Output of a DFT surrogate for materials that may not exist (not simulated directly)

According to ML-r2SCAN+D3, Se₅₉As₂₅Si₁₆ glass (remark: a learned potential made the glass) has a ΔE_form of -0.20 eV per atom.